Machine-learning estimates (not first-principles results)

With ML-r2SCAN, we obtain for a-Ti₀.₇₅Y₀.₂₅O₁.₈₈ (remark: a learned potential made the glass) a low-frequency dielectric constant of 27.9.
With ML-r2SCAN, we obtain for a-Si₀.₅₂La₀.₂₆Sc₀.₂₂O₁.₇₆ (remark: a learned potential made the glass) a low-frequency dielectric constant of 11.8.
Calculations on amorphous Mg77Y23 oxynitride with 58% N with ML-r2SCAN (remark: a learned potential made the glass) yield a low-frequency dielectric constant of 14.7.
Calculations on amorphous silicon hafnium yttrium oxynitride (Hf/(Si+Hf+Y) = 0.35, Y/(Si+Hf+Y) = 0.06, N/(N+O) = 0.33) with ML-r2SCAN (remark: a learned potential made the glass) yield a low-frequency dielectric constant of 11.0.
With ML-r2SCAN, we obtain for amorphous aluminum silicon boron oxynitride (Si/(Al+Si+B) = 0.33, B/(Al+Si+B) = 0.32, N/(N+O) = 0.45) (remark: a learned potential made the glass) a low-frequency dielectric constant of 6.86.
With ML-r2SCAN, we obtain for amorphous Al42Lu31Cu27 oxide (remark: a learned potential made the glass) a low-frequency dielectric constant of 12.0.
Calculations on a-Te₀.₆₄Al₀.₃₆ with ML-r2SCAN (remark: a learned potential made the glass) yield a low-frequency dielectric constant of 12.8.
Calculations on a-B₀.₃₉Si₀.₃₁Al₀.₃O₁.₆₅ with ML-r2SCAN (remark: a learned potential made the glass) yield a low-frequency dielectric constant of 4.52.
Calculations on a-La₀.₅Si₀.₄₅Ta₀.₀₅O₁.₇₇ with ML-r2SCAN (remark: a learned potential made the glass) yield a low-frequency dielectric constant of 14.7.
With ML-r2SCAN, we obtain for a-Se₀.₆₆S₀.₂₂Ge₀.₁₂ (remark: a learned potential made the glass) a low-frequency dielectric constant of 6.90.
Calculations on amorphous S86P14 oxide with ML-r2SCAN (remark: a learned potential made the glass) yield a low-frequency dielectric constant of 5.96.
With ML-r2SCAN, we obtain for amorphous Sc51La49 oxide (remark: a learned potential made the glass) a low-frequency dielectric constant of 23.7.
With ML-r2SCAN, we obtain for Ga₀.₆₇Sn₀.₂₆As₀.₀₇ metallic glass (remark: a learned potential made the glass) a low-frequency dielectric constant of 24.0.
With ML-r2SCAN, we obtain for a-Fe₀.₆₄Te₀.₃₂As₀.₀₄ (remark: a learned potential made the glass) a low-frequency dielectric constant of 18.1.
With ML-r2SCAN, we obtain for a-Sr₀.₆₃Sb₀.₂₆S₀.₁₁ (remark: a learned potential made the glass) a low-frequency dielectric constant of 16.5.
With ML-r2SCAN, we obtain for amorphous silicon calcium strontium oxynitride (Ca/(Si+Ca+Sr) = 0.11, Sr/(Si+Ca+Sr) = 0.09, N/(N+O) = 0.53) (remark: a learned potential made the glass) a low-frequency dielectric constant of 8.5.